Properties predicted by machine learning for materials that may not exist.

ML-DFT (r2SCAN) run on monoclinic Eu2Ag3Zn2 (C2/m) finished: shear modulus = 19.1 GPa
ML-DFT (r2SCAN) run on YFeB2 (Pnma), (102) surface finished: specific surface energy = 2.00 J/m2
ML-r2SCAN with hybrid band edges run on a-In2O3/3C-SiC interface (remark: a learned potential made the glass; this method failed a lab check) finished: electron barrier height = -1.42 eV
ML-r2SCAN+rVV10 run on tetragonal In7AlAs8(110) surface (P-42m) finished: specific surface energy = 0.73 J/m2